Estimates for ideal, clean interfaces

face-centered cubic Pt (111) deposited on cubic HfRu (100) by estimated r2SCAN+rVV10 → work of separation 6.25 J/m²